Machine-learning estimates, not calculations

- ferroelectric orthorhombic hafnium oxide, Ta_Hf-Na_i: ML-estimated HSE06 (remark: shallow levels aren't counted) E(3−/4−) - E_VBM 5.65 eV
- monoclinic ZrO2 (P21/c), Cu on Zr's site next to interstitial C: surrogate HSE06 (remark: shallow levels aren't counted) E(2−/3−) - E_VBM 3.98 eV
- 3C-SiC (F-43m), Be on Si's site next to N on C's site: estimated HSE06 (remark: shallow levels aren't counted) E(0/1−) - E_VBM 0.6 eV
- diamond cubic Si (Fd-3m), vacancy of Si next to interstitial Fe: surrogate HSE06 (remark: shallow levels aren't counted) E(0/1−) - E_VBM 0.81 eV